Estimates for ideal, clean interfaces

At the ML-r2SCAN+rVV10 level, LaPb3(110) on top of strontium hafnate (001) (remark: this method failed a lab check: work of separation) shows a work of separation of 1.09 J/m².
At the ML-r2SCAN+rVV10 level, calcium tungstate (001) on top of 4H silicon carbide (11-20) shows a work of separation of 2.39 J/m².
At the ML-r2SCAN+rVV10 level, Ti2InN(0001) on top of platinum silicide (100) shows a work of separation of 4.5 J/m².
At the ML-r2SCAN+rVV10 level, P42/n Nb3Si(100) on Pm-3n Nb3Sn(100) shows a work of separation of 4.72 J/m².
At the ML-r2SCAN+rVV10 level, nickel monoaluminide (110) on top of zircon-structured zirconium silicate (100) (remark: this method failed a lab check: a work of adhesion's change between two substrates) shows a work of separation of 0.9 J/m².
At the ML-r2SCAN+rVV10 level, LaZn(110) on top of tantalum carbide (100) shows a work of separation of 2.25 J/m².
According to ML-r2SCAN+rVV10, YCu5(10-10) on top of KNdS2(0001) (remark: this method failed a lab check: work of separation) has a work of separation of 0.55 J/m².
According to ML-r2SCAN+rVV10, Pm-3m TbMg(111) on Fd-3m YRh2(111) has a work of separation of 3.53 J/m².